We used a machine-learned model to estimate what the named method would give for every value below; these are not calculations or measurements. Some random noise has been added.

For Fe(110) deposited over 9.1e14 Si atoms per square centimetre on rock salt-type NaCl(110) (remark: not checked against measurements), we find the ML-r2SCAN separation energy per unit area (after relaxation, impurity kept on the side that minimizes the energy) to be 0.36 J/m².
We report the ML-r2SCAN relaxed separation energy per unit area for rutile-type IrO2(101) coated with Cu3Au(111), with B at an areal density of 3.1 nm^-2 at the boundary (remark: not checked against measurements) as 1.4 J/m2.
The ML-r2SCAN+rVV10 relaxed separation energy per unit area for the interface between Ag(001) and ζ-Fe2N-type Mo2C(111) containing H at 1.18 monolayer coverage (remark: this method has passed no lab check, and failed one on pairs that react) is 1.5 J/m².
Here the relaxed separation energy per unit area for Na(110) bonded to B-ended aluminium diboride-type ZrB2(0001) with S impurities at 7.7e14 cm⁻² in between (remark: this method has passed no lab check, and failed one on pairs that react) is given by ML-r2SCAN+rVV10 as 0.56 J/m².
In ML-r2SCAN+rVV10, the relaxed separation work (lower of the values for leaving the impurity on the film or on the substrate) associated with the interface between Ag(111) and calcium hexaboride-type YB6(111) containing 1/2 ML of Ti (remark: this method has passed no lab check, and failed one on pairs that react) is 2.6 J/m2.
If you need the relaxed separation energy per unit area for NaF(001) (rock salt structure) coated with Cr(110), with S at 0.10 monolayer coverage at the boundary (remark: not checked against measurements), ML-r2SCAN gives 0.1 J/m2.
The table lists the ML-r2SCAN interfacial work of separation for a film of Ni(111) on IrO2(110) (rutile structure) with 1.1e15 S atoms per square centimetre at the interface (remark: not checked against measurements) as about 0.83 J/m2.
Applied to the Ag(111)-on-rutile-type IrO2(100) interface carrying F at 0.90 monolayer coverage (remark: this method has passed no lab check, and failed one on pairs that react), ML-r2SCAN+rVV10 gives the relaxed work of separation as 2.3 J/m2.
For the impurity-modified work of separation for RuAl(110) bonded to W-ended tungsten carbide-type WC(0001) with 0.29 ML of C in between (remark: not checked against measurements), the ML-r2SCAN value is 4.40 J/m².
This section concerns the Ni(001)-on-Pd-ended PdCoO2(0001) (delafossite structure) interface carrying C at a dose of 6.3e14 cm^-2 (remark: this method has passed no lab check, and failed one on pairs that react), whose relaxed separation energy per unit area in ML-r2SCAN+rVV10 is about 4.53 J/m².
Our ML-r2SCAN estimate of the relaxed separation work for a layer of Cu(111) on a substrate of K2NiF4-type Sr2TiO4(001) with an amount of Cr equivalent to 0.30 ML sandwiched between them (remark: not checked against measurements) is 1.2 J/m2.
When Nb(110) on Ta-ended tungsten carbide-type TaN(0001) with 1.3e15 atoms/cm² of B between them (remark: not checked against measurements) is treated with ML-r2SCAN, the impurity-modified work of separation is about 5.61 J/m2.
The value we adopt for the ML-r2SCAN interfacial work of separation of NiAl(110) on SrO-ended cubic perovskite-type SrTiO3(001) with 7.7 atoms of O per square nanometre where the two meet (remark: not checked against measurements) is 1.3 J/m2.
